Machine-learning estimates, not calculations

AlB2-type ThNi2(10-10)/cubic Ir(100)
functional: ML-estimated r2SCAN+rVV10
ideal work of separation (W_sep): 5.17 J m-2

RuAl(110)/WO3(001) (monoclinic tungsten trioxide structure)
functional: ML-estimated r2SCAN+rVV10
remark: this method failed a lab check: a work of adhesion's change between two substrates
separation work: 1.13 J m-2

δ-NbN(100)/L12 NbIr3(100)
functional: ML-estimated r2SCAN+rVV10
ideal work of separation (W_sep): 3.86 J m-2

rhombohedral Bi4Se3(0001)/L12 VIr3(100)
functional: ML-estimated r2SCAN+rVV10
ideal work of separation (W_sep): 2.63 J m-2